Machine-learning estimates, not calculations

Calculations on N on O's site next to interstitial C in anatase TiO2 with ML-HSE06 yield a charge-neutral pair binding energy of 2.8 eV.
Calculations on the C_i-Cl_i pair in zinc-blende GaP with ML-predicted HSE06 yield an energy released by the reaction C_i(0) + Cl_i(+1) → C_i–Cl_i(+1) of 1.39 eV.